These calculated values have been blurred a little, so none is exact.

Approximate r²SCAN+rVV10 with HSE06 band edges puts the conduction band offset E_c(SiO2) − E_c(Sr2ZnN2) for a SiO2(100) [P4_12_12]/tetragonal Sr2ZnN2(110) stack at about 2.34 eV.
Density functional theory with approximate r²SCAN+rVV10 with HSE06 band edges puts the conduction band offset E_c(ZnS) − E_c(InGaN2) for a cubic ZnS(110)/orthorhombic InGaN2(100) [wurtzite (11-20)] stack at about 1.3 eV.
Applied to a tetragonal Ca2ZnN2(001)/SiO2(001) [P4_12_12] stack, approximate r²SCAN+rVV10 with HSE06 band edges gives the conduction band offset E_c(Ca2ZnN2) − E_c(SiO2) as about -2.26 eV.
Note that the approximate r²SCAN+rVV10 with HSE06 band edges conduction band offset E_c(RbNdSe2) − E_c(AlF3) for a rhombohedral RbNdSe2(10-11)/rhombohedral AlF3(11-20) stack (remark: 4f levels left out) is -1.96 eV.
At the approximate r²SCAN+rVV10 with HSE06 band edges level, the conduction band offset E_c(BN) − E_c(Sb2S3) for a hexagonal BN(0001)/orthorhombic Sb2S3(100) stack is about 2.43 eV.
Within the approximate r²SCAN+rVV10 with HSE06 band edges approximation, the conduction band offset E_c(CaF2) − E_c(Zn2V2O7) for Fm-3m CaF2(111) on C2/m Zn2V2O7(110) takes the value 3.6 eV.
The approximate r²SCAN+rVV10 with HSE06 band edges data give the conduction band offset E_c(BAs) − E_c(SrCl2) for a cubic BAs(110)/cubic SrCl2(111) stack as -1.22 eV.
For Pn-3m SiC2N4(111) on R-3c TeO3(0001), the approximate r²SCAN+rVV10 with HSE06 band edges conduction band offset E_c(SiC2N4) − E_c(TeO3) is 4.6 eV.
Q: What is the approximate r²SCAN+rVV10 with HSE06 band edges conduction band offset E_c(NiBr2) − E_c(BeSe) for R-3m NiBr2(0001) on F-43m BeSe(111)A? A: about -1.59 eV.
If approximate r²SCAN+rVV10 with HSE06 band edges is used for a cubic PbSe(111)/orthorhombic Ag5SbS4(010) stack, the resulting conduction band offset E_c(PbSe) − E_c(Ag5SbS4) is 0.51 eV.
